Task: estimate the ML-HSE result for TaNbAs2O10 in P-1.
Answer: total (electronic + ionic) dielectric constant 19.3

Task: estimate the ML-r²SCAN result for Ba2SrAl6O12 in R-3c.
Answer: total (electronic + ionic) dielectric constant 9.9

Task: estimate the ML-r2SCAN and r2SCAN+rVV10 result for K2S3SbSe2V in Ama2, orthorhombic.
Answer: total (electronic + ionic) dielectric constant 8.6

Task: estimate the ML-r²SCAN result for ThIn2CuF8 in C2221.
Answer: total (electronic + ionic) dielectric constant 19.7

Q: What does ML-r2SCAN+U and HSE06 give for Cr3(P2O7)2 in P-1?
A: The total (electronic + ionic) dielectric constant is 6.7.

Task: estimate the ML-r²SCAN result for Ag2GaInTe4 in P63/m, hexagonal.
Answer: total (electronic + ionic) dielectric constant 11.8

Q: What does ML-r²SCAN give for H6RuSr2 in Fm-3m, cubic?
A: The total (electronic + ionic) dielectric constant is 9.4.

Task: estimate the ML-r2SCAN and r2SCAN+rVV10 result for Cd9Se2Te7 in P-4m2, tetragonal.
Answer: total (electronic + ionic) dielectric constant 10.6

Task: estimate the ML-r2SCAN+U and HSE06 result for MnO5Ti2 in Cc, monoclinic.
Answer: total (electronic + ionic) dielectric constant 32.3

Task: estimate the ML-r2SCAN+U and HSE06 result for CrO7P2Tl in R3, rhombohedral.
Answer: total (electronic + ionic) dielectric constant 10.4

Q: What does ML-r2SCANh give for In4O9Sc2 in P-3c1, trigonal?
A: The total (electronic + ionic) dielectric constant is 13.5.

Q: What does ML-r2SCAN and r2SCAN+rVV10 give for Cd5Te4Se in P3m1?
A: The total (electronic + ionic) dielectric constant is 10.2.

Q: What does ML-r²SCAN give for Cu2O11Ti5 in P-1, triclinic?
A: The total (electronic + ionic) dielectric constant is 26.8.

Q: What does ML-r²SCAN give for SrBr2F8 in I-4?
A: The total (electronic + ionic) dielectric constant is 8.0.

Q: What does ML-r2SCAN+U, with HSE06's ε∞ give for MnS5Zr2 in Cmcm, orthorhombic?
A: The total (electronic + ionic) dielectric constant is 17.4.

Q: What does ML-r2SCAN and r2SCAN+rVV10 give for Li4PaS4 in C2/m, monoclinic?
A: The total (electronic + ionic) dielectric constant is 10.5.

Q: What does ML-r²SCAN give for Ca5Nb4O15 in P-3c1, trigonal?
A: The total (electronic + ionic) dielectric constant is 51.2.

Q: What does ML-HSE give for SrZn2ZrTaN5 in Cc?
A: The total (electronic + ionic) dielectric constant is 14.8.

Task: estimate the ML-DFT-LDA result for Ca2Si2B4O11 in C2/c.
Answer: total (electronic + ionic) dielectric constant 7.1

Q: What does ML-r²SCAN give for Ca2O14Sb3Y3 in R-3m, rhombohedral?
A: The total (electronic + ionic) dielectric constant is 17.3.

Q: What does ML-r²SCAN give for HPS5Sr2 in Cmc21, orthorhombic?
A: The total (electronic + ionic) dielectric constant is 10.9.

Q: What does ML-r2SCAN and r2SCAN+rVV10 give for AgLaSeTe in P21, monoclinic?
A: The total (electronic + ionic) dielectric constant is 18.3.

Q: What does ML-HSEsol give for Rb3KZn2Sn2 in Pm?
A: The total (electronic + ionic) dielectric constant is 12.5.

Task: estimate the ML-r²SCAN result for Ga15La17O48 in P-1, triclinic.
Answer: total (electronic + ionic) dielectric constant 29.6